Rough figures, taken from calculations and perturbed at random.

Note on Pt migration by the vacancy mechanism in Rh (Fm-3m, fcc, on Rh's site, paired with a vacancy of Rh): migration barrier for 3D percolation with approximate r2SCAN is about 1.64 eV.
Next is diffusion of In-site Hf via In vacancies in InP (doubly negative), where approximate HSE06 puts the migration barrier for 3D percolation at 1.54 eV.
For the migration barrier for 3D percolation of diffusion of interstitial Zr in 3C-SiC (doubly positive) (remark: If the spin changes on the way, to 2 unpaired electrons, the barrier in r2SCAN could be as low as 1.84 eV), approximate HSE06 yields about 2.04 eV.
Based on approximate HSE06, the barrier to migration in the [1 1 0] direction for diffusion of Ge-site Sr via Ge vacancies in rutile GeO₂ (net charge -6) (remark: The guest and the vacancy have formal charges of one sign, so they may repel, and be kept together only by the definition) is estimated at 2.9 eV.
The approximate HSE06 result for the (0 0 1) in-plane migration barrier of diffusion of Zn-site Ga via Zn vacancies in ZnO (singly negative) is about 1.26 eV.
Approximate r2SCAN | diffusion of interstitial As in hexagonal La₂O₃ (triply positive) (remark: The lowest form's or the saddle's largest moves, in the smaller cell and then in HSE06, add up to over 0.8 Å, so HSE06's value is less sure) | (0 0 1) in-plane migration barrier | about 2.1 eV
Property: (0 0 1) in-plane migration barrier; system: diffusion of interstitial He in ordered zinc blende GaInAs₂ (net charge 0); approximate HSE06 value: about 1.0 eV.
